Calculated results with some random noise added

| Crystal | Case | Functional | Long-range migration barrier (in all three dimensions) [eV] |
|---|---|---|---|
| Ag | vacancy-mediated Zr_Ag (V_Ag partner), fcc | approximate r2SCAN | 0.48 |